1. tetragonal ThMo₂Ge₂C in P4/mbm, no. 127: ML-r²SCAN+rVV10 shear modulus 100 GPa
2. Zn (0001) on top of N-ended ε-Fe2N-type Ta₂N (11−21): ML-r²SCAN+rVV10 (remark: this method failed a lab check) work of separation 1.30 J/m²
3. amorphous SiO₂/HfO₂ with a mixed-oxide dipole layer (75% Ti, 25% Ca): ML-r²SCAN (remark: a learned potential made the glass; this method failed a lab check; the HfO2 is largely crystalline) threshold shift -0.266 V
4. monoclinic Cd₂ZnTe₃ in Cc, no. 9, N_Te, under the most favorable growth conditions for the defect: ML-r²SCAN+rVV10 with HSE06 band edges (remark: further charges may be stable) formation energy with Fermi level in mid gap 2.33 eV
5. amorphous Ta₁₈.₃Al₁₄.₄O₆₇.₃: ML-r²SCAN with HSE06's shift (remark: a learned potential made the glass; this method failed a lab check) predicted Tauc gap 4.87 eV
6. Re (0001) on top of SiO₂ (101) (α-cristobalite type): ML-r²SCAN+rVV10 with HSE06 band edges electron barrier 3.67 eV
7. hexagonal TiB₂ (0001)/tetragonal MgF₂ (110) stack: ML-r²SCAN+rVV10 with HSE06 band edges (remark: this method failed a lab check) electron barrier 2.38 eV
8. amorphous Si₂₅.₇P₄.₉Al₂.₃O₆₇.₁: ML-r²SCAN (remark: a learned potential made the glass) static dielectric constant 3.99
9. BaY2Si2O7F2 in P-1, (001) surface, from the bulk band edges: ML-HSE06 ionization energy 7.12 eV
10. OsRh gate on a-HfO₂: ML-r²SCAN (remark: a learned potential made the glass) unrelaxed work of separation 1.88 J/m²
11. triclinic K₆Cu₄Hg₂Te₃O₁₈ in P-1, no. 2: ML-r²SCAN mean lattice thermal conductivity with one isotope of each element at 300 K by the Boltzmann equation in r2SCAN 1.38 W/(m K)
12. RbV4O10F in Cm, (021) surface: ML-r²SCAN surface energy 0.30 J/m2
13. amorphous titanium-tungsten-tantalum (48 at.% Ti, 28 at.% W and 24 at.% Ta): ML-r²SCAN (remark: a learned potential made the glass; the modulus is about 15% above a fully relaxed glass's) Young's modulus 118 GPa
14. monoclinic KSmTeO₃ in C2/m, no. 12: ML-r²SCAN static permittivity 10.9
15. AlGaSb (Al content 43.75%)/InGaAs (In content 31.25%) interface on a (110) InP substrate: ML-HSE06 with spin–orbit coupling (remark: this method failed a lab check) hole barrier from the first layer into the second 0.66 eV
16. cubic Mo in Im-3m, no. 229, dilute Ga solute: ML-r²SCAN heat of solution from its element -0.22 eV